Output of a DFT surrogate for known or invented materials (not calculations)

As₂Cu₂LaO₄Si₂ (No. 12) / ML-r2SCAN / estimated band gap: 0.00 eV
As₄Cs₃Si (No. 31) / ML-r2SCAN / estimated band gap: 0.79 eV
Al₈Ge₂Hf₁₀Sn (No. 11) / ML-r2SCAN / estimated band gap: 0.00 eV
K₆O₂₁Pt₂Pu₄Ra₃ (No. 139) / ML-r2SCAN / estimated band gap: 0.51 eV
pseudobrookite cobalt dititanate / ML-r²SCAN+rVV10 / estimated band gap: 1.07 eV
In₂NbPd₉ (No. 123) / ML-r2SCAN / estimated band gap: 0.00 eV
Sc12Ni6Ga (Im-3) / ML-r2SCAN / estimated band gap: 0.00 eV
Mn4MgPd2ICl (I4/mcm) / ML-r2SCAN / estimated band gap: 0.00 eV